A fitted model's guesses for materials that may not exist (not calculations):

orthorhombic Ga2S3 (001) surface [Pnma], from the bulk band edges
functional: ML-r²SCAN+rVV10
ionization potential: 6.47 eV

tetragonal NaAuC2 (110) surface [P4/mmm], from the bulk band edges
functional: ML-DFT-HSE06
ionization potential: 5.30 eV

orthorhombic CdCrO4 (110) surface [Cmcm], from the bulk band edges
functional: ML-DFT-HSE06
ionization potential: 9.89 eV

monoclinic Y2C3Te (010) surface [C2/m], from the bulk band edges
functional: ML-DFT-HSE06
ionization potential: 4.30 eV

trigonal MgAl2Se4 (0001) surface [P-3m1], from the bulk band edges
functional: ML-DFT-HSE06
ionization potential: 5.34 eV

trigonal NaAg3O2 (10-10) surface [P-3], from the bulk band edges
functional: ML-DFT-HSE06
ionization potential: 5.12 eV

Rb2Ag(SCN)3 [P21/c], (010) surface, from the bulk band edges
functional: ML-DFT-r2SCAN
ionization potential: 5.47 eV

Cs2AgSb [Cmcm], (100) surface, from the bulk band edges
functional: ML-DFT-r2SCAN
ionization potential: 1.81 eV